Surrogate-model predictions

YF3 in Pnma, vacancy-mediated N diffusion, orthorhombic, on F's site, paired with a vacancy of F, charge -1 | ML-HSE06 | activation energy for migration: 0.87 eV
α-quartz SiO2, interstitially diffusing Ge in the +4 charge state | ML-estimated r2SCAN | rate-limiting migration barrier: 0.75 eV
litharge-type SnO, interstitially diffusing Hf [+4] | ML-r2SCAN | migration barrier: 1.21 eV
SiC in P63mc, interstitial W diffusion, 4H, charge +1 | ML-estimated r2SCAN | long-range migration barrier: 2.58 eV
Si3N4 in P63/m, B migration by the interstitial mechanism, β-phase, charge +3 | estimated r2SCAN | hopping barrier for long-range diffusion: 0.62 eV
AlN in P63mc, Pt migration by the interstitial mechanism, wurtzite, charge +1 | ML-r2SCAN | diffusion barrier: 1.12 eV
BeO, W atom at an interstitial site [0], wurtzite | ML-estimated r2SCAN | energy barrier for diffusion (excluding formation): 1.6 eV
ZrSiO4, interstitial Ge atoms carrying total charge 0, zircon-type | ML-predicted HSE06 | hopping barrier for long-range diffusion: 0.42 eV
wurtzite GaN, Cd(Ga) diffusing via V(Ga) carrying total charge -3 | ML-r2SCAN | migration barrier: 2.2 eV
Sc2O3, Se(O) diffusing via V(O) in charge state 0, bixbyite | ML-r2SCAN | diffusion barrier: 2.96 eV
rhombohedral LaAlO3, interstitially diffusing Cr, q = +4 | estimated r2SCAN | migration barrier: 2.01 eV
zincblende SZn in F-43m, interstitial vanadium diffusion, singly positive | ML-predicted r2SCAN meta-GGA | migration barrier: 1.05 eV
diamond, Ag(i) [-1] | ML-estimated r2SCAN | migration energy: 5.74 eV
BN in P63/mmc, lanthanum migration by the interstitial mechanism, hexagonal, charge +1 | ML-estimated HSE06 | migration enthalpy: 0.4 eV
InGaZnO4 in P2/m, interstitially diffusing Fe with charge 0, ordered crystalline | ML-predicted r2SCAN | migration energy: 0.59 eV
zinc-blende GaSb, Hf on interstitial sites in charge state +1 | ML-r2SCAN | migration barrier: 1.66 eV
TiO2, vacancy-assisted Zn on Ti sites (with V_Ti), q = -4, rutile | ML-r2SCAN | hopping barrier for long-range diffusion: 1.72 eV
zinc-blende CdTe, Ti interstitial with charge +1 | estimated r2SCAN | rate-limiting migration barrier: 1.02 eV
SnO2, interstitial Br atoms carrying total charge +3, rutile | ML-r2SCAN | migration energy: 1.19 eV
GaAs in F-43m, vacancy-mediated Ta_Ga (V_Ga partner), q = -1, zinc-blende | estimated r2SCAN | migration enthalpy: 2.03 eV
fluorite-type calcium difluoride, interstitial vanadium diffusion, +3 charge state | estimated r²SCAN | migration barrier: 2.21 eV
ZnO, Ni interstitial, q = +1, wurtzite | estimated r2SCAN | migration barrier: 0.47 eV
rock-salt MgO, Se interstitial, q = 0 | ML-estimated HSE06 | migration barrier: 1.12 eV
SiGe, interstitial Ru atom [+1], ordered zinc-blende | estimated HSE06 | kinetic barrier to long-range diffusion: 0.97 eV
Si, Pd atom at an interstitial site, q = +1, diamond-cubic | ML-r2SCAN | energy barrier for diffusion (excluding formation): 0.21 eV
CoSi2 in Fm-3m, Re_Si-V_Si pair, fluorite-type | ML-r2SCAN | activation energy for migration: 2.41 eV
θ-Al2O3, Re_i in the +3 charge state | ML-r2SCAN | energy barrier for diffusion (excluding formation): 1.53 eV
YOF in R-3m, +1 state of interstitial Sb, rhombohedral | estimated HSE06 | hopping barrier for long-range diffusion: 1.48 eV
ZrO2 in P42/nmc, Ti(i) carrying total charge 0, tetragonal | ML-HSE06 | migration barrier: 1.98 eV
Rh, Y substituting Rh and migrating via a Rh vacancy, fcc | estimated r2SCAN | migration energy: 2.15 eV
InP, He on interstitial sites, q = 0, zinc-blende | ML-predicted r2SCAN | migration barrier: 0.78 eV
WSe2, 0 state of Cr_int, bulk 2H | ML-estimated r2SCAN | migration barrier: 1.2 eV